A fitted model's guesses for possibly hypothetical materials (not first-principles results)

ML-r2SCAN predicts that an amorphous SiO2/HfO2 gate stack with 50% La–50% Ca oxide dipole layer (remark: a learned potential made the glass; this method failed a lab check; the HfO2 is largely crystalline) has a threshold shift of -0.800 V.